{"formula": "orthorhombic Ga3HfSc(130) slab", "sg": "Cmcm", "xc": "ML-RPBE", "Ead of O using RPBE [eV]": -2.04}
{"formula": "hexagonal B13C3N15Rb(11-21) slab", "sg": "P-6", "case": "from the bulk band edges", "xc": "ML-HSE06 hybrid DFT", "VBM depth below vacuum [eV]": 5.18}
{"formula": "MgZn3CoS5", "sg": "I-4", "case": "at 300 K", "xc": "ML-r²SCAN+rVV10", "lattice thermal conductivity without isotope scattering [W/mK]": 21.2}
{"formula": "ScIr/AlN(000-1) Schottky junction", "xc": "ML-r2SCAN meta-GGA", "interfacial energy γ [J/m²]": 2.16}
{"formula": "a-ZnSnTaOx (Zn:Sn:Ta = 47:27:26)", "xc": "ML-r²SCAN+rVV10", "remark": "a learned potential made the glass", "density (d) [g/cm3]": 6.83}
{"formula": "a-Nb-Hf-Si-O-N (cation ratio Nb:Hf:Si = 44:42:14, N/(N+O) = 0.5)", "xc": "ML-r²SCAN+rVV10", "remark": "a learned potential made the glass", "density (d) [g/cm3]": 6.98}
{"formula": "tetragonal LaRh2Y4", "sg": "I4/mmm", "xc": "ML-r2SCAN meta-GGA", "bare plasma frequency ωpl [eV]": 2.83}
{"formula": "a-SiLiOx (Si:Li = 61:39)", "xc": "ML-r²SCAN+rVV10", "remark": "a learned potential made the glass", "Young's modulus E [GPa]": 67}
{"formula": "triclinic HfZrO4(001) [baddeleyite (001)] with a NbIr(110) overlayer", "xc": "ML-r²SCAN+rVV10", "remark": "this method failed a lab check", "work of interfacial separation [J/m²]": 2.55}
{"formula": "CuGaSe2(110) with a CuAl2(211) overlayer", "xc": "ML-r²SCAN+rVV10", "remark": "this method failed a lab check", "work of interfacial separation [J/m²]": 1.12}
{"formula": "ZnO/Al0.875Ga0.125N on GaN(0001)", "xc": "ML-HSE06 with spin–orbit coupling", "remark": "this method failed a lab check", "valence-band edge of ZnO above that of Al0.875Ga0.125N [eV]": 0.58}
{"formula": "a-Se–S (34 at.% Se and 66 at.% S)", "xc": "ML-HSE06 hybrid DFT", "remark": "a learned potential made the glass", "predicted band gap (tail states excluded) [eV]": 2.89}